However they are worded, all statements below give machine-learned estimates of the named method's results, not calculations or measurements. Some random noise has been added.

Surrogate r2SCAN impurity-modified work of separation for a layer of Na(110) on a substrate of BaO(001) with 7.4 atoms of C per square nanometre sandwiched between them (remark: not checked against measurements): 0.09 J/m^2.
For the vanadium interstitial complexed with an O substitutional in α-germanium, the E_bind (positive if bound) for neutral pair from neutral constituents at the surrogate HSE06 level of theory is 3.5 eV.
Here the association energy for neutral pair from neutral constituents (isolated defects minus complex) for the Mo<sub>i</sub>–Pd<sub>i</sub> pair in Si is given by surrogate HSE06 as 0.8 eV.
Surrogate r2SCAN | the Pt_i defect located at the Si(111)/Yb3Ge5 (AlB2 type with ordered vacancies) boundary (remark: an idealized interface) | bulk-to-interface transfer energy (dopant energy at the best interface site minus that in the semiconductor) | -1.9 eV
As for Ta(110)/TiAl-terminated Ti3AlN(001) with 8.9 O atoms per square nanometre between film and substrate (remark: this method has passed no lab check, and failed one on pairs that react), the relaxed work of separation (cost per unit area of detaching the film, with the impurity on the more favourable face) with surrogate r²SCAN+rVV10 comes out at about 2.4 J/m^2.
The table lists the surrogate HSE06 binding energy (positive if they attract) (between neutral defects) for the Cr-W pair (Cr<sub>i</sub>–W<sub>Al</sub>) in alpha-aluminium oxide (No. 167) as 2.8 eV.
We report the surrogate HSE06 binding energy E$_{b}$ for neutral defects (> 0 is attractive) for a zinc interstitial complexed with platinum at the boron position (Zn$_\text{i}$–Pt$_\text{B}$) in zinc-blende boron arsenide as about 1.3 eV.
Within the surrogate r²SCAN+rVV10 approximation, the interfacial work of separation (both surfaces relaxed, impurity retained by the one that binds it more strongly) for a layer of In(101) on a substrate of baddeleyite-structured HfO2(-111) with 6.9e14 atoms/cm² of Cl sandwiched between them (remark: this method failed a lab check: a work of adhesion's change between two substrates) takes the value about 0.9 J/m^2.
At the surrogate HSE06 level, the binding energy (positive if they attract) (between neutral defects) for a vacancy of La next to Hf on La's site in rhombohedral LaAlO3 (R-3c) is 3.6 eV.
What does surrogate r2SCAN give for the segregation energy (final minus initial energy as the dopant leaves the semiconductor interior for the best interface site) of a single Zn interstitial at the interface between Ti and Si(110) (remark: an idealized interface)? -2.65 eV.
With the surrogate HSE06 functional, the binding energy E$_{b}$ (neutral pair from neutral constituents, isolated defects minus complex) for Ge on Ga's site next to interstitial Zn in β-Ga2O3 (C2/m) works out to -0.5 eV.
Based on surrogate r2SCAN, the relaxed work of separation (cost per unit area of detaching the film, with the impurity on the more favourable face) for the Ni(001)-on-SrF2(111) interface carrying 5.6 atoms of Mn per square nanometre (remark: not checked against measurements) is estimated at about 0.9 J/m^2.
Going by surrogate HSE06, the binding energy (positive if they attract) (between neutral defects) for the Pd$_{i}$–Ni$_{Si}$ complex in zinc-blende Si$_{0.5}$Ge$_{0.5}$ (long-range-ordered alloy) should be 1.7 eV.
The value we adopt for the surrogate r²SCAN+rVV10 separation energy per unit area (after relaxation, impurity kept on the side that minimizes the energy) of an interface holding a sheet density of 9.6e14 B atoms per cm² between Ag(111) and Mo5Si3(101) (remark: this method has passed no lab check, and failed one on pairs that react) is 2.1 J/m^2.
In surrogate r2SCAN, the work of separation after relaxation associated with the Sb(0001)-on-W2C(111) interface carrying an amount of H equivalent to 1.50 ML (remark: not checked against measurements) is 0.6 J/m^2.
Estimated relaxed interfacial work of separation for the Pt(001)-on-WO3(010) interface carrying B at a coverage of 0.88 ML (remark: not checked against measurements) (surrogate r2SCAN): about 0.9 J/m^2.
Note on interstitial Cu next to interstitial Ti in zinc-blende GaP (F-43m): association energy (neutral defects, energy released on pairing) with surrogate HSE06 is about 0.69 eV.
